# Surrogate-model predictions (not calculations)

ML-r2SCAN with HSE06 band edges run on tetragonal silver indium disulfide (space group I4̄2d, #122), Hᵢ (remark: further charges may be stable) finished: (+1/0) defect level above the top of the valence band = 1.4 eV
ML-r2SCAN with HSE06 band edges run on stannite Cu₂BeSnS₄, Sb_Sn (remark: further charges may be stable) finished: (+1/0) defect level above the top of the valence band = 0.5 eV
ML-HSE06 run on monoclinic HgMg₂S₃ (space group Cc, #9), Mgᵢ (remark: further charges may be stable) finished: (+1/0) defect level above the top of the valence band = 2.6 eV
ML-r2SCAN with HSE06 band edges run on hexagonal Mg₂Ge₃O₈ (space group P6₃mc, #186), Hᵢ (remark: further charges may be stable) finished: (+1/0) defect level above the top of the valence band = 4.6 eV
ML-DD-RSH-CAM run on AgZn2AlS4 (space group I-42m), F on S's site (remark: further charges may be stable) finished: (+1/0) defect level above the top of the valence band = 3.0 eV
ML-r2SCAN with HSE06 band edges run on orthorhombic tungstic oxide (space group Pbcn, #60), Br_O (remark: further charges may be stable) finished: (+1/0) defect level above the top of the valence band = 2.9 eV
ML-DD-RSH-CAM run on tetragonal potassium hydrogen fluoride (space group I4/mcm, #140), Cuᵢ (remark: further charges may be stable) finished: (+1/0) defect level above the top of the valence band = 9.0 eV
ML-r2SCAN+rVV10 with HSE06 band edges run on monoclinic niobium trisulphide (space group P2₁/c, #14), Br_S (remark: further charges may be stable) finished: (+1/0) defect level above the top of the valence band = 0.4 eV
ML-r2SCAN+rVV10 with HSE06 band edges run on cubic gallium(III) antimonide (space group F4̄3m, #216), Te_Sb (remark: further charges may be stable) finished: (+1/0) defect level above the top of the valence band = 0.8 eV
ML-HSE06 run on Ca2Ge (space group Pnma), La on Ca's site (remark: further charges may be stable) finished: (+1/0) defect level above the top of the valence band = 0.7 eV
ML-HSE06 run on cuprite (dicopper oxide), N_O (remark: further charges may be stable) finished: (+1/0) defect level above the top of the valence band = 0.0 eV
ML-r2SCAN with HSE06 band edges run on orthorhombic CuCaVO₄ (space group Cmcm, #63), Zn_Cu (remark: further charges may be stable) finished: (+1/0) defect level above the top of the valence band = 1.6 eV
ML-DD-RSH-CAM run on tetragonal CsRbAl₁₂N₁₀O₄ (space group I4̄2m, #121), V_O (remark: further charges may be stable) finished: (+1/0) defect level above the top of the valence band = 3.2 eV
ML-HSE06 run on tetragonal K₂MgH₄ (space group I4/mmm, #139), Sc_Mg (remark: further charges may be stable) finished: (+1/0) defect level above the top of the valence band = 2.9 eV
ML-HSE06 run on tetragonal thorium oxide (space group I4₁/amd, #141), Hᵢ (remark: further charges may be stable) finished: (+1/0) defect level above the top of the valence band = 3.8 eV
ML-HSE06 run on monoclinic Zn₄(P₂S₆)₃ (space group C2/m, #12), Cl_S (remark: further charges may be stable) finished: (+1/0) defect level above the top of the valence band = 1.5 eV
ML-r2SCAN with HSE06 band edges run on sulvanite-type copper vanadium selenide, Mo_V (remark: further charges may be stable) finished: (+1/0) defect level above the top of the valence band = 1.0 eV
ML-HSE06 run on hexagonal magnesium telluride (space group P6₃/mmc, #194), Liᵢ (remark: further charges may be stable) finished: (+1/0) defect level above the top of the valence band = 1.5 eV
ML-HSE06 run on brownmillerite barium indium oxide, N_O (remark: further charges may be stable) finished: (+1/0) defect level above the top of the valence band = 0.1 eV
ML-HSE06 run on BaSnF6 (space group R-3), Nd on F's site (remark: further charges may be stable; 4f levels left out) finished: (+1/0) defect level above the top of the valence band = 5.6 eV
ML-HSE06 run on tetragonal Al₂GeSe (space group I4̄2d, #122), Alᵢ (remark: further charges may be stable) finished: (+1/0) defect level above the top of the valence band = 1.7 eV
ML-r2SCAN with HSE06 band edges run on monoclinic CaBa(CO₃)₂ (space group Cc, #9), V_O (remark: further charges may be stable) finished: (+1/0) defect level above the top of the valence band = 2.6 eV
ML-r2SCAN with HSE06 band edges run on beta-sodium tetrahydridoborate (space group P4₂/nmc, #137), Si_B (remark: further charges may be stable) finished: (+1/0) defect level above the top of the valence band = 5.2 eV
ML-r2SCAN with HSE06 band edges run on Li3Zn2SbO6 (space group C2/m), O vacancy (remark: further charges may be stable) finished: (+1/0) defect level above the top of the valence band = 2.4 eV
ML-HSE06 run on orthorhombic RbSr₄(BO₃)₃ (space group Ama2, #40), V_O (remark: further charges may be stable) finished: (+1/0) defect level above the top of the valence band = 3.7 eV
ML-HSE06 run on orthorhombic BaSc₂Te₄ (space group Pnma, #62), Ni_Sc (remark: further charges may be stable) finished: (+1/0) defect level above the top of the valence band = 0.0 eV
ML-HSE06 run on monoclinic SnAsSe₃ (space group P2₁/c, #14), N_Se (remark: further charges may be stable) finished: (+1/0) defect level above the top of the valence band = 0.1 eV
ML-HSE06 run on rhombohedral barium fluorogermanate (space group R3̄m, #166), Mn_Ge (remark: further charges may be stable) finished: (+1/0) defect level above the top of the valence band = 1.1 eV
ML-HSE06 run on monoclinic Hg₂Ge₂AsP₃ (space group C2, #5), Hᵢ (remark: further charges may be stable) finished: (+1/0) defect level above the top of the valence band = 0.5 eV
ML-r2SCAN with HSE06 band edges run on monoclinic barium trimolybdate (space group P2₁/c, #14), Ti_Ba (remark: further charges may be stable) finished: (+1/0) defect level above the top of the valence band = 3.4 eV
ML-HSE06 run on ZnSe (space group P63mc), interstitial Zn (remark: further charges may be stable) finished: (+1/0) defect level above the top of the valence band = 1.9 eV
ML-r2SCAN with HSE06 band edges run on rhombohedral carborundum (space group R3m, #160), Al_C (remark: further charges may be stable) finished: (+1/0) defect level above the top of the valence band = 1.5 eV